Estimated by a model fitted to DFT

{"compound": "monoclinic HfO2", "space_group": "P21/c", "system": "Ca on Hf's site next to Re on Hf's site", "method": "ML-HSE06 hybrid DFT", "remark": "shallow levels aren't counted", "(-3/-4) level relative to the valence band maximum [eV]": 5.61}
{"compound": "HfZrO₄", "space_group": "Pc", "system": "defect pair of Hf-site Sc and the O self-interstitial, alloy with ordered site occupancy", "method": "surrogate HSE06 hybrid DFT", "remark": "shallow levels aren't counted", "(+2/+1) level relative to the valence band maximum [eV]": 0.62}
{"compound": "4H-SiC", "system": "defect pair of Si-site B and Si-site Pt", "method": "estimated HSE06 hybrid DFT", "remark": "shallow levels aren't counted", "(+1/0) level relative to the valence band maximum [eV]": 0.4}
{"compound": "MgO", "space_group": "Fm-3m", "system": "Cl on O's site next to interstitial Cu", "method": "surrogate HSE06 hybrid DFT", "remark": "shallow levels aren't counted", "(+2/0) level relative to the valence band maximum [eV]": 5.29}
{"compound": "cubic BAs", "space_group": "F-43m", "system": "F on As's site next to interstitial Co", "method": "ML-HSE06 hybrid DFT", "remark": "shallow levels aren't counted", "acceptor ionization energy (0/-1) [eV]": 1}
{"compound": "theta-Al₂O₃", "space_group": "C2/m", "system": "defect pair of Al-site Lu and Al-site Y", "method": "estimated HSE06 hybrid DFT", "remark": "shallow levels aren't counted", "(+1/0) level relative to the valence band maximum [eV]": 0.39}
{"compound": "alpha-quartz SiO₂", "system": "defect pair of Si-site P and an interstitial Cu atom", "method": "estimated HSE06 hybrid DFT", "remark": "shallow levels aren't counted", "(0/-2) level relative to the valence band maximum [eV]": 7.15}
{"compound": "diamond cubic Si", "system": "defect pair of an O substitutional and an interstitial Li atom", "method": "surrogate HSE06 hybrid DFT", "remark": "shallow levels aren't counted", "(+1/0) level relative to the valence band maximum [eV]": 0.65}
{"compound": "bixbyite In2O3", "space_group": "Ia-3", "system": "S on O's site next to interstitial H", "method": "estimated HSE06 hybrid DFT", "remark": "shallow levels aren't counted", "(+3/+1) level relative to the valence band maximum [eV]": 1.24}
{"compound": "tetragonal SrTiO₃", "space_group": "I4/mcm", "system": "defect pair of Ti-site Sn and Ti-site Zn", "method": "ML-HSE06 hybrid DFT", "remark": "shallow levels aren't counted", "(+1/0) level relative to the valence band maximum [eV]": 0.44}
{"compound": "alpha-GaN", "system": "defect pair of an interstitial C atom and an interstitial Fe atom", "method": "ML-estimated HSE06 hybrid DFT", "remark": "shallow levels aren't counted", "acceptor ionization energy (0/-1) [eV]": 3.06}
{"compound": "2H-MoS₂", "system": "defect pair of S-site As and an interstitial Fe atom", "method": "surrogate HSE06 hybrid DFT", "remark": "shallow levels aren't counted", "(+1/0) level relative to the valence band maximum [eV]": 0.92}
{"compound": "InGaZnO₄", "space_group": "P2/m", "system": "defect pair of In-site Ca and a vacant Ga site, alloy with ordered site occupancy", "method": "ML-predicted HSE06 hybrid DFT", "remark": "shallow levels aren't counted", "(-3/-4) level relative to the valence band maximum [eV]": 2.14}
{"compound": "diamond-cubic Ge", "system": "defect pair of an In substitutional and an interstitial N atom", "method": "ML-HSE06 hybrid DFT", "remark": "shallow levels aren't counted", "acceptor ionization energy (0/-1) [eV]": 0.66}
{"compound": "beta-Ga₂O₃", "system": "defect pair of Ga-site Li and the O self-interstitial", "method": "estimated HSE06 hybrid DFT", "remark": "shallow levels aren't counted", "acceptor ionization energy (0/-1) [eV]": 1.85}
{"compound": "2H-AlN", "system": "defect pair of Al-site Ag and Al-site Y", "method": "ML-estimated HSE06 hybrid DFT", "remark": "shallow levels aren't counted", "(-1/-2) level relative to the valence band maximum [eV]": 2.26}